- Al2MnPd4W (space group P4/mmm): ML-r2SCAN meta-GGA reflectance (650 nm) 55.5 %
- As2GePd8 (space group C2/m): ML-r2SCAN meta-GGA reflectance (650 nm) 56.6 %
- Ge3PS4Sc8 (space group R-3m): ML-r2SCAN meta-GGA reflectance (650 nm) 42.0 %
- CaHf13Sn9 (space group P-6m2): ML-r2SCAN meta-GGA reflectance (650 nm) 49.9 %
- AgAu3Mg (space group P21/m): ML-r2SCAN meta-GGA reflectance (650 nm) 86.2 %
- ordered La4BeAl7Ag4Sn3.5Ge0.5 (space group I4mm): ML-r2SCAN meta-GGA reflectance (650 nm) 56.2 %
- Al3LaNi (space group Pnma): ML-r2SCAN meta-GGA reflectance (650 nm) 52.7 %
- MgRbSn (space group F-43m): ML-r2SCAN meta-GGA reflectance (650 nm) 26.6 %
- Ni2P4Rb (space group I4/mmm): ML-r2SCAN meta-GGA reflectance (650 nm) 39.9 %
- AlBiNi (space group F-43m): ML-r2SCAN meta-GGA reflectance (650 nm) 52.6 %
- RhSnZn (space group P42/mmc): ML-r2SCAN meta-GGA reflectance (650 nm) 52.7 %
- Ga2HfNi (space group Cmcm): ML-r2SCAN meta-GGA reflectance (650 nm) 53.4 %